Please note that all values here are machine-learned estimates of the indicated method's results, not actual calculations or measurements. Some random noise has been added.

The binding energy (drop in energy from two distant neutral defects to one neutral pair) that ML-predicted HSE06 assigns to the nearest-neighbour configuration of an extra Ta atom between lattice sites and one Hf atom in an interstitial position in zinc-blende ZnSe is about 2.0 eV.
ML-predicted HSE06 puts the binding energy (separated minus paired, all defects neutral) for one Ag atom in place of a host Mg atom as a nearest neighbour of Bi on the Mg sublattice in MgO (Fm-3m) at 5.4 eV.
In the case of a vacancy left by a missing Hf atom in the first coordination shell of a single Ta atom replacing Si in HfSiO4, the neutral-state binding energy from ML-predicted HSE06 is 6.9 eV.
According to ML-predicted HSE06, the binding energy (drop in energy from two distant neutral defects to one neutral pair) for F at an interstitial site paired with a single Cl interstitial at nearest-neighbour distance in 4H-SiC equals 2.0 eV.
Entry for Ge at a site normally held by Ga and a vacant As site side by side in InGaAs2 (P-4m2): ML-predicted HSE06 pair stabilization energy (energy saved by combining two neutral defects into a neutral complex) = about 1.0 eV.
Evaluating the binding energy (neutral pair relative to its separate neutral parts, positive if bound) for the first-neighbour pair formed by the C-on-N substitution and the B_i defect in GaN with ML-predicted HSE06 gives about 3.7 eV.
Within ML-predicted HSE06, the binding energy (drop in energy from two distant neutral defects to one neutral pair) for zinc-blende ZnTe containing the Sb_Te substitutional defect and a single N atom replacing Te as nearest neighbours comes to 0.5 eV.
According to ML-predicted HSE06, the binding energy (separated minus paired, all defects neutral) for a defect pair in ZnS with the Nb_Zn substitutional defect next to an interstitial vanadium atom equals 2.4 eV.
In the case of an added Li atom on top of the layer and one O atom adsorbed on the sheet on neighbouring sites in monolayer WSe2, the binding energy (cost of moving the two defects far apart, all species neutral) from ML-predicted HSE06 is about 1.5 eV.
The ML-predicted HSE06 data give the pairwise binding energy for Pd on the Zn sublattice and Ba substituting for Zn side by side in ZnO (remark: all defects neutral) as 1.54 eV.
The short answer is that the ML-predicted HSE06 pair stabilization energy (energy saved by combining two neutral defects into a neutral complex) for the nearest-neighbour configuration of an extra Zn atom between lattice sites and substitutional In on the Sr site in SrTiO3 (I4/mcm) is 3.0 eV.
Method: ML-predicted HSE06; property: pair stabilization energy (energy saved by combining two neutral defects into a neutral complex); structure: one vanadium atom in an interstitial position immediately neighbouring the Hf interstitial in 4H-SiC; value: 2.59 eV.
The ML-predicted HSE06 prediction for the binding energy (energy released when two neutral defects form a neutral pair) of a defect pair in bixbyite Y2O3 with an extra Ag atom between lattice sites next to the B_i defect is about 1.8 eV.
With ML-predicted HSE06, the pair stabilization energy (energy saved by combining two neutral defects into a neutral complex) for wurtzite GaN containing the C interstitial and P occupying one N site as nearest neighbours is 0.5 eV.
